Output of a DFT surrogate for materials that may not exist (not simulated directly)

crystal  space group  case  theory  remark  result
(100) cubic Tl$_{7}$B$_{4}$ surface  No. 215  -  ML-RPBE  -  adsorption energy of OH by RPBE -0.04 eV
rhombohedral ZnSiO$_{3}$  No. 161  Ga$_{\mathrm{Si}}$ center  an ML model of the study of a defect (r²SCAN, against HSE06's band edges)  further charges may be stable  defect's formation energy in mid-gap, under the growth that favours it -0.56 eV
orthorhombic BiLuO$_{3}$  No. 62  N$_{\mathrm{O}}$ center  ML-r²SCAN with HSE06 band edges  further charges may be stable  transition level above valence band (0/-1) 0.93 eV
monoclinic GaNiSr  No. 12  V$_{\mathrm{Ga}}$[0] center, under gallium-rich conditions  ML-r²SCAN  -  defect formation energy 1.90 eV
cubic ZnIr$_{7}$  No. 225  -  ML-r²SCAN  -  shear modulus 188 GPa
a-HfLaSrO$_{x}$ (Hf:La:Sr = 75:17:8)  -  -  ML-r²SCAN+rVV10  a learned potential made the glass  Young's modulus 121 GPa
monoclinic SnTlAgS$_{4}$  No. 12  -  ML-HSE  -  electronic permittivity 7.68
Sc3Al2B2  Cmmm  -  ML-r²SCAN  -  resistivity at 300 K 25.6 μΩ cm
monoclinic IrPt$_{5}$Te$_{12}$  No. 12  Te diffusion via vacancies, path: the easiest  ML-r²SCAN+rVV10 on a learned potential's paths  -  migration barrier 1.94 eV
monoclinic In$_{2}$Al$_{5}$As$_{3}$P$_{4}$  No. 9  P$_{\mathrm{i}}$ center  ML-HSE  further charges may be stable  transition level above valence band (+1/0) 0.93 eV
ZrAs on Si(001), with segregated Pd  -  -  ML-r²SCAN  -  interface energy 0.76 J/m²
Ni$_{3}$Cu/ZrO$_{2}$ interface  -  -  ML-r²SCAN  a learned potential made the glass  unrelaxed work of separation 1.77 J/m²